Output of a DFT surrogate for real and hypothetical materials (not calculations).

We ran ML-r²SCAN+U+rVV10 on BiNi2LaRe2O14 (space group P3) and found that its estimated minimum direct band gap is 2.0 eV.